Calculated results with some random noise added

{"formula": "monoclinic HfO2", "case": "N interstitial directly beside N at an interstitial site", "xc": "approximate HSE06", "remark": "N_i can rearrange into a lower defect", "association energy for N_i(0) + N_i(0) → N_i–N_i(0) [eV]": 2.77}
{"formula": "2H-WSe2", "sg": "P63/mmc", "case": "N atom occupying a Se site paired with a N atom occupying a Se site", "xc": "approximate HSE06", "binding energy (positive if they attract) (Fermi level at the valence band's top) [eV]": -0.08}
{"formula": "wurtzite GaN", "sg": "P63mc", "case": "Ga monovacancy next to P occupying one N site", "xc": "approximate HSE06", "remark": "P_N–v_Ga can rearrange into a lower defect", "energy gain upon P_N(0) + v_Ga(-2) → P_N–v_Ga(-2) [eV]": 2.58}
{"formula": "hexagonal La2O3", "sg": "P-3m1", "case": "1NN complex of one Sr atom in place of a host La atom with the H interstitial", "xc": "approximate HSE06", "remark": "the host may rearrange around Sr_La–H_i(+1)", "fixed-charge binding energy for Sr_La(0) + H_i(+1) → Sr_La–H_i(+1) [eV]": 0.65}
{"formula": "diamond-cubic Ge", "sg": "Fd-3m", "case": "bismuth in place of one germanium atom paired with sulfur in place of one germanium atom", "xc": "approximate HSE06", "binding energy (positive if they attract) (Bi_Ge(+1) + S_Ge(0) + 2 e⁻ → Bi_Ge–S_Ge(-1)) [eV]": 1.1}
{"formula": "silicon", "case": "first-neighbour pair formed by the Ni_i defect and a single S atom replacing Si", "xc": "approximate HSE06", "binding energy when E_F lies at the valence band's top [eV]": 0.73}
{"formula": "4H-SiC", "case": "complex of Al at a Si site and substitutional Be on the Si sublattice", "xc": "approximate HSE06", "binding energy in the neutral charge state [eV]": 0.21}
{"formula": "α-Al2O3", "case": "Ga on Al's site next to Mg on Al's site", "xc": "approximate HSE06", "energy released by the reaction Ga_Al(0) + Mg_Al(-1) → Ga_Al–Mg_Al(-1) [eV]": 0.52}
{"formula": "rutile TiO2", "sg": "P42/mnm", "case": "single Al atom replacing Ti paired with a vacancy on the O sublattice at nearest-neighbour distance", "xc": "approximate HSE06", "remark": "sensitive to the host's soft mode", "neutral-state association energy [eV]": 2.61}
{"formula": "Hf0.5Zr0.5O2 in hafnia's polar orthorhombic form, with Hf and Zr in alternate (001) planes", "case": "substitutional W on the Hf sublattice beside a N_O substitution", "xc": "approximate HSE06", "remark": "a level of N_O–W_Hf may be missing", "complex binding energy for total charge 0 [eV]": 0.45}
{"formula": "wurtzite AlN", "case": "Hf-on-Al substitution adjacent to a single Si atom replacing Al", "xc": "approximate HSE06", "stabilization energy of the pair in Hf_Al(-1) + Si_Al(+1) + e⁻ → Hf_Al–Si_Al(-1) [eV]": 1.53}
{"formula": "2H-WS2", "sg": "P63/mmc", "case": "one Cl atom in place of a host S atom immediately neighbouring a single H interstitial", "xc": "approximate HSE06", "binding energy (Fermi level at mid-gap) [eV]": 0.55}
{"formula": "α-quartz SiO2", "case": "Zr occupying one Si site and B occupying one Si site side by side", "xc": "approximate HSE06", "remark": "the host may rearrange around B_Si–Zr_Si(+1)", "binding energy for B_Si(+1) + Zr_Si(0) → B_Si–Zr_Si(+1) [eV]": 0.52}
{"formula": "wurtzite BeO", "case": "one Li atom in place of a host Be atom with an empty Be lattice site as its nearest neighbour", "xc": "approximate HSE06", "remark": "Li_Be–v_Be(+1) can rearrange into a lower defect; Li_Be–v_Be can rearrange into a lower defect", "fixed-charge binding energy for Li_Be(0) + v_Be(+1) → Li_Be–v_Be(+1) [eV]": -0.06}
{"formula": "β-Ga2O3", "case": "complex of In in place of one Ga atom and interstitial H", "xc": "approximate HSE06", "binding energy (Fermi level at mid-gap) [eV]": 0.17}
{"formula": "zincite (ZnO)", "case": "sodium substituting for zinc next to a vacant oxygen site", "xc": "approximate HSE06", "remark": "a level of Na_Zn may be missing", "Fermi-level-dependent binding energy at the valence band's top [eV]": 0.94}
{"formula": "monoclinic ZrO2", "case": "scandium substituting for zirconium beside nitrogen on the oxygen site", "xc": "approximate HSE06", "remark": "N_O–Sc_Zr(+4) may not be converged", "association energy for N_O(+5) + Sc_Zr(-1) → N_O–Sc_Zr(+4) [eV]": 1.14}
{"formula": "InGaZnO4", "sg": "P2/m", "case": "N on O's site next to Sn on Ga's site, an ordered alloy", "xc": "approximate HSE06", "E_B (neutral) [eV]": 2.09}
{"formula": "CuAu-I ordered InGaAs2", "sg": "P-4m2", "case": "Te occupying one As site directly beside substitutional S on the As site, an ordered alloy", "xc": "approximate HSE06", "Fermi-level-dependent binding energy at the conduction band's bottom [eV]": -0.66}
{"formula": "tetragonal SrTiO3", "case": "1NN complex of the V_Ti defect with the La_Sr substitutional defect", "xc": "approximate HSE06", "remark": "sensitive to the host's soft mode; the perfect host can distort, which the reference lacks; La_Sr–v_Ti can rearrange into a lower defect; v_Ti can rearrange into a lower defect", "binding energy (positive if they attract) (La_Sr(+1) + v_Ti(-4) → La_Sr–v_Ti(-3)) [eV]": -0.5}
{"formula": "zinc-blende BAs", "case": "Si_As substitutional defect paired with the H_i defect at nearest-neighbour distance", "xc": "approximate HSE06", "binding energy for E_F pinned at mid-gap [eV]": 1.01}
{"formula": "fluorite CaF2", "case": "O replacing a F atom beside La at a Ca site", "xc": "approximate HSE06", "binding energy (positive if they attract) (La_Ca(+1) + O_F(0) → La_Ca–O_F(+1)) [eV]": 0.7}
{"formula": "zinc-blende ZnS", "case": "Zn vacancy beside a vacancy on the S site", "xc": "approximate HSE06", "E_B (neutral) [eV]": 3.34}
{"formula": "cuprite (Cu2O)", "case": "Zn on Cu's site next to Zn on Cu's site", "xc": "approximate HSE06", "binding energy for Zn_Cu(0) + Zn_Cu(0) → Zn_Cu–Zn_Cu(0) [eV]": 0.42}